Predictions of a model fitted to DFT for possibly hypothetical materials

- PbTmCuSe3 (Pnma): ML-r2SCAN+rVV10 mean lattice thermal conductivity with one isotope of each element at 300 K by the Boltzmann equation in r2SCAN 0.71 W/(m K)
- Li2HfI6 (R-3), absolute temperature 300 K: ML-r2SCAN+rVV10 isotopically pure lattice thermal conductivity 0.74 W/(m K)
- SrZrSi2O7 (P1), absolute temperature 300 K: ML-r²SCAN isotopically pure lattice thermal conductivity 2.60 W/(m K)
- MgCd3S4 (Pmn21), at 300 K: ML-r2SCAN+rVV10 isotopically pure lattice thermal conductivity 6.1 W/(m K)
- KLaPdO4 (P-1), temperature: 300: ML-r²SCAN mean lattice thermal conductivity with one isotope of each element at 300 K by the Boltzmann equation in r2SCAN 4.1 W/(m K)
- Mg15Si5As2P3N25 (I4/mmm): ML-r²SCAN mean lattice thermal conductivity with one isotope of each element at 300 K by the Boltzmann equation in r2SCAN 18.9 W/(m K)
- TlIn3P4 (P-43m), temperature: 300: ML-r2SCAN+rVV10 mean lattice thermal conductivity with one isotope of each element at 300 K by the Boltzmann equation in r2SCAN 23.8 W/(m K)
- indium antimonate (InSbO4) (P2/c): ML-r²SCAN mean lattice thermal conductivity with one isotope of each element at 300 K by the Boltzmann equation in r2SCAN 17.2 W/(m K)
- K2Li2PuS4 (C2/m), absolute temperature 300 K: ML-r²SCAN isotopically pure lattice thermal conductivity 2.21 W/(m K)
- Zn3HfTi2N6 (P-1), absolute temperature 300 K: ML-r²SCAN isotopically pure lattice thermal conductivity 4.3 W/(m K)
- In2SeS (R3m), temperature: 300: ML-r2SCAN+rVV10 mean lattice thermal conductivity with one isotope of each element at 300 K by the Boltzmann equation in r2SCAN 8.8 W/(m K)
- LiCa4AgP2H4 (P2_1), absolute temperature 300 K: ML-r²SCAN isotopically pure lattice thermal conductivity 1.99 W/(m K)
- SrFe3O(AsO4)3 (Cmc2_1), absolute temperature 300 K: ML-r2SCAN+U isotopically pure lattice thermal conductivity 1.77 W/(m K)
- Zn4TeSe3 (R3m): ML-r2SCAN+rVV10 mean lattice thermal conductivity with one isotope of each element at 300 K by the Boltzmann equation in r2SCAN 12.7 W/(m K)
- LuFeTeO6 (P-31c), absolute temperature 300 K: ML-r2SCAN+U isotopically pure lattice thermal conductivity 9.2 W/(m K)
- Cu4MnZnGe2S8 (P-42m): ML-r2SCAN+rVV10 mean lattice thermal conductivity with one isotope of each element at 300 K by the Boltzmann equation in r2SCAN 7.7 W/(m K)
- H2PbIF3 (P2_1/c), absolute temperature 300 K: ML-r²SCAN isotopically pure lattice thermal conductivity 0.73 W/(m K)
- KZrON (Pca2_1), absolute temperature 300 K: ML-r²SCAN isotopically pure lattice thermal conductivity 3.3 W/(m K)
- ZnGa2Te2S2 (P1), absolute temperature 300 K: ML-r2SCAN+rVV10 isotopically pure lattice thermal conductivity 8.1 W/(m K)
- zinc silicon nitride (ZnSiN2) (Pna2_1): ML-r²SCAN mean lattice thermal conductivity with one isotope of each element at 300 K by the Boltzmann equation in r2SCAN 56 W/(m K)
- Sc3Al3Sn2Bi2Se14 (Cmc2_1), absolute temperature 300 K: ML-r2SCAN+rVV10 isotopically pure lattice thermal conductivity 0.92 W/(m K)
- Cs4TlSbCl12 (I41/amd), at 300 K: ML-r2SCAN+rVV10 isotopically pure lattice thermal conductivity 0.39 W/(m K)
- ZnBe2S3 (P3m1), temperature: 300: ML-r2SCAN+rVV10 mean lattice thermal conductivity with one isotope of each element at 300 K by the Boltzmann equation in r2SCAN 32 W/(m K)
- Y12Si5S28 (P3), temperature: 300: ML-r²SCAN mean lattice thermal conductivity with one isotope of each element at 300 K by the Boltzmann equation in r2SCAN 1.24 W/(m K)